Compound & Symmetry & Functional & Predicted VBM–CBM gap [eV] \\
\hline
MgRh5Zr4 & P4/mmm, #123 & ML-HSE06 & 0.00 \\
BeAl2Se4 & I4cm & ML-HSE06 & 3.35 \\
Co24Ga23InN24O24 & Cm, #8 & ML-HSE06 & 1.88 \\
Cl13Cs3K2LiPu2 & P1, #1 & ML-HSE06 & 1.63 \\
Cs2SiTe3 & C2/m & ML-HSE06 & 1.97 \\
MnS4Y2 & Cmc21, #36 & ML-DD-r2SCANH with spin-orbit coupling & 2.25 \\
ordered Ba2Ge0.5Si0.5B2O7 & Pca21, #29 & ML-HSE06 & 6.26 \\
Sn16Se16S3F & P4/mbm & ML-HSE06 & 0.00 \\
AlGaNi6S9 & P1, #1 & ML-HSE06 & 1.45 \\
O4PtRu & I41md, #109 & ML-DD-RSH-CAM with spin-orbit coupling & 1.58 \\
Rb2GeTeSe2 & C2/m & ML-HSE06 & 2.02 \\
CaK2Te5Y2 & R3m, #160 & ML-HSE06 & 1.78 \\